These calculated values have been blurred a little, so none is exact

According to approximate HSE06, the Ba_Hf substitutional defect as a nearest neighbour of one In atom in place of a host Hf atom in monoclinic HfO2 (remark: the host may rearrange around Ba_Hf–In_Hf(0); the host may rearrange around Ba_Hf(+1); a lower state of Ba_Hf(+1) may be missing) has a fixed-charge binding energy (q = 0) of 1.25 eV.
According to approximate HSE06, the nearest-neighbour pair of C at a site normally held by Si and the N_C substitutional defect in 4H-SiC [P63mc] has an association energy for C_Si(0) + N_C(+1) + 2 e⁻ → C_Si–N_C(-1) of 1.43 eV.